A fitted model's guesses.

Formula & Symmetry & Method & Interband ε2 (1.5 eV) \\
\hline
In3RhAuO & P21/m & ML-r²SCAN & 18.0 \\
Ni$_{2}$Ag$_{5}$ & C2/m & ML-r²SCAN & 19.7 \\
CrCoPd & Fmmm & ML-r²SCAN & 35.5 \\
La$_{4}$Ta$_{2}$PB$_{2}$ & C2/m & ML-r²SCAN+rVV10 & 22.0 \\
LaSc2Zn6 & P6/mmm & ML-r²SCAN & 21.2 \\
CaSc$_{2}$In$_{3}$ & Ama2 & ML-r²SCAN & 24.6 \\
TaW$_{2}$ & P$\bar{6}$2c & ML-r²SCAN & 30.7 \\
CoIn$_{2}$ & C2/m & ML-r²SCAN & 28.5 \\
LaSr$_{2}$HfPt & P4/mmm & ML-r²SCAN & 20.0 \\
Sc2Ni3Si & Cm & ML-r²SCAN & 26.1 \\
NiCu$_{2}$GeP$_{4}$ & I4/mmm & ML-r²SCAN+rVV10 & 23.7 \\
Sc3HfOs8 & P3m1 & ML-r²SCAN & 41.7 \\
CaAlZnNi$_{6}$ & I$\bar{4}$m2 & ML-r²SCAN & 29.6 \\
Li10Ni5Sn18 & Cm & ML-r²SCAN & 28.7 \\
Na$_{5}$Mn$_{5}$Ru$_{3}$Rh & P$\bar{4}$ & ML-r²SCAN & 21.0 \\
YGa8Ag5Pd3 & Fmm2 & ML-r²SCAN & 33.0 \\